# ML estimates

With ML-r2SCAN+rVV10, we obtain for Mo-terminated MoC(0001) covered by Al3Sc(111) (remark: this method failed a lab check) an interfacial cleavage energy of 3.83 J m⁻².
With ML-r2SCAN+U, we obtain for AgAs3Au2S6O24 (R-3, no. 148) an average electron effective mass of 5.1 m0.
With ML-r²SCAN, we obtain for BaSb3Zn (I4mm, no. 107) a formation energy of -0.52 eV atom⁻¹.
Calculations on a RhGe/Si(111) Schottky contact with ML-r²SCAN yield an areal energy density of the interface of 0.10 J m⁻².
With ML-r2SCAN+U, we obtain for LaYCr4InGaO12 (R3, no. 146) (at 300 K) a lattice contribution to thermal conductivity in the isotopically pure limit of 4.7 W/m-K.
With ML-r2SCAN with HSE06's shift, we obtain for (Nb2O5)0.481(HfO2)0.311(TiO2)0.207 glass (remark: a learned potential made the glass; this method failed a lab check) a predicted Tauc gap of 4.19 eV.
Calculations on Na14Fe9Si2S10O16 (P2_1/c, no. 14) with ML-HSE yield an optical dielectric constant of 3.95.
Calculations on AuHg2InSe4 (I-42m, no. 121) with ML-r²SCAN yield a predicted band-gap energy of 0.00 eV.
With ML-r²SCAN, we obtain for crystalline Pt3Mo on amorphous SiO2 (remark: a learned potential made the glass) a work of separation W_sep without relaxation of 0.98 J m⁻².
Calculations on (HfO2)0.974(Lu2O3)0.026 glass with ML-r2SCAN with HSE06's shift (remark: a learned potential made the glass; this method failed a lab check) yield a predicted Tauc gap of 5.47 eV.
Calculations on (TiO2)0.578(SiO2)0.311(Nb2O5)0.111 glass with ML-r2SCAN+rVV10 (remark: a learned potential made the glass) yield a Young's modulus (Y) of 85 GPa.
Calculations on Ca2Be6Pt3O13 (P-1, no. 2) with ML-r²SCAN yield an ε_s of 12.1.
Calculations on amorphous Si0.5Ti0.5O1.07Ge0.46 on 4H-SiC with ML-r2SCAN with hybrid band edges (remark: a learned potential made the glass; this method failed a lab check) yield a conduction-band offset ΔE_c (barrier for electrons) of 0.54 eV.
Calculations on Ag10B21S69 glass (at.%) with ML-r2SCAN+rVV10 (remark: a learned potential made the glass) yield a Young's modulus (Y) of 22.1 GPa.
With ML-r²SCAN, we obtain for Li2NiAl4 (Cmcm, no. 63) a formation energy of -0.26 eV atom⁻¹.
Calculations on NaCu4O(AsO4)2Br (P2_1/c, no. 14) with ML-r²SCAN yield a predicted band-gap energy of 1.05 eV.
With an ML model of the study of a defect (r2SCAN, against HSE06's band edges), we obtain for interstitial Rh in Ba3Tb2O6 (P42/mnm) (remark: further charges may be stable) an E_f(defect) at E_F = (E_V + E_C)/2 for the most favorable chemical potentials of 2.74 eV.
Calculations on the (10-10) surface plane of SrO (P6_3/mmc, no. 194) with ML-r2SCAN+rVV10 yield an E_surf of 0.98 J m⁻².
With ML-r²SCAN, we obtain for ordered LiNb0.5Ta0.5O3 (P2_1/c, no. 14) (at 300 K) a lattice contribution to thermal conductivity in the isotopically pure limit of 3.8 W/m-K.
Calculations on a CuBr(110)/Ge(110) stack with ML-r2SCAN+rVV10 with HSE06 band edges yield a hole barrier from the film into the substrate of -1.11 eV.
Calculations on Rb3LaBi2S6 (C2/m, no. 12) with ML-r²SCAN yield a hole effective mass of 1.69 m0.
With an ML model of a dielectric-dependent hybrid+SOC, we obtain for a LaLu0.75Sc0.25O3/Na0.5K0.5NbO3 heterostructure, coherently strained to (001)-oriented KTa0.5Nb0.5O3 (remark: this method failed a lab check) an electron barrier from the first layer into the second layer of -3.75 eV.
Calculations on ordered SrSe0.25S0.75 (Imm2, no. 44) with ML-HSE yield a predicted band-gap energy of 3.39 eV.
With ML-r²SCAN, we obtain for Y2ZrIr3 (P6_3/mmc, no. 194) a Drude plasma energy ħΩ_p of 3.42 eV.